Within ML-r²SCAN, Al₃MgO (Pm3̄m) is found to have a hydrostatic bulk modulus of 93 GPa.
Within ML-r2SCAN+rVV10, Ba(N₃)Cl (P2₁/m) is found to have an estimated least direct gap with spin-orbit coupling of 4.6 eV.
the indium phosphide/Zn₀.₆₈₇₅Mg₀.₃₁₂₅Se₀.₆₂₅Te₀.₃₇₅ interface, coherently strained to (001)-oriented InP was studied in ML-HSE06 with spin–orbit coupling, where its estimated first layer's gap equals 1.4 eV.
Sr₂SmV₂CrO₉ (Pa3̄) was studied in ML-r2SCAN+U, where its distance to the next conduction band of its spin equals 0.0 eV.
Sr₃CrZn₈ (R3m) was studied in ML-r²SCAN, where its states at Fermi level equals 0.39 per eV per atom.
Within ML-r2SCAN+rVV10 and r2SCAN, C₆H₁₂Br₂GeSe₂ (Cmc2₁) is found to have an electron polaron binding of 53 meV.
zinc-blende SiSn(110) with a rhombohedral cadmium chloride (0001) overlayer was studied in ML-r2SCAN+rVV10, where its interface dipole equals -0.1 eV.
Within ML-r2SCAN+U, AcSbRh2O4F4 (P-1) (at 300 K) is found to have a frequency below which heat is carried (90%) of 214 cm-1.
Sr₂Rh₄ZnGe₃ (P4̄m2) was studied in ML-r²SCAN, where its Debye temperature equals 300 K.
Within ML-r2SCAN+rVV10, Cd2Sn2Sb3P (C2) (at 300 K) is found to have a heat capacity weighted anharmonic linewidth percent of frequency of 1.5.
A (001) slab of barium diselenide (C2/c) was studied in ML-r2SCAN+rVV10, where its estimated gap at face equals 0.9 eV.
Sc₂PdGaN (P4/mmm) was studied in ML-r²SCAN, where its reflectance (633 nm) equals 46 %.
Within ML-r²SCAN, Hf₁₃Se₂₄ (P1̄) is found to have a formation energy with spin-orbit coupling of -1.5 eV/atom.
Fe₂YBO₆ (P2₁2₁2₁) was studied in ML-r2SCAN+U, where its largest atomic moment equals 4 μB.
K₃FeBi₂ (Ibam) was studied in ML-r2SCAN+rVV10, where its electron density of states mass equals 2.2 m_e.
Within ML-r²SCAN, ZnMn₅S₈ (I4̄m2) is found to have a magnetic moment of 0.94 μB per atom.
La4Ru2Ag (Cmcm) was studied in ML-r²SCAN, where its states at Fermi level equals 0.7 per eV per atom.
CdSc₆(SO₄)₄(OH)₁₂ (R3̄m) was studied in ML-r2SCAN+rVV10, where its vibrational free energy (50 K) equals 138 meV/atom.
Within ML-r2SCAN+rVV10, Y3LuSb2Mo2O17 (P-3) is found to have an estimated gap slope with log volume of -0.7 eV.
melt-quenched amorphous Te–P–O (18.1 at.% Te, 13.1 at.% P and 68.8 at.% O) was studied in ML-r2SCAN with HSE06's shift (remark: a learned potential made the glass; this method failed a lab check), where its refractive index at 633 nm equals 1.97.
Within ML-r²SCAN, Zn₂Si₃BAs₅ (Pna2₁) is found to have a Poisson ratio of 0.22.
BaCaMgP2 (Cmc21) (at 300 K) was studied in ML-r2SCAN+rVV10, where its lattice thermal conductivity equals 3.1 W/(m K).
Within ML-r²SCAN, ordered Hf₀.₅Zr₀.₅Sb₀.₅P₀.₅ (P6₃mc) is found to have an interband ε2 (2 eV) of 16.
Within ML-r2SCAN+rVV10, CsNa₂PS₄ (I4̄2m) (at 300 K) is found to have a lattice thermal conductivity in 100 nm grains of 0.8 W/(m K).